# Neural-network predictions for known or invented materials (not calculations)

We ran ML-r2SCAN meta-GGA on Al18.4Hf7.8Y7.4La7.4O46.7N12.4 glass (remark: a learned potential made the glass) and found that its static dielectric constant is 16.
When Bi19Te9.9La9.1O62 glass is calculated with ML-r2SCAN meta-GGA (remark: a learned potential made the glass), the static dielectric constant is 22.
We ran ML-r2SCAN meta-GGA on tantalum-tellurium glass (26 at.% Ta and 74 at.% Te) (remark: a learned potential made the glass) and found that its static dielectric constant is 24.
When amorphous Si53Ge47 oxide is calculated with ML-r2SCAN meta-GGA (remark: a learned potential made the glass), the static dielectric constant is 4.5.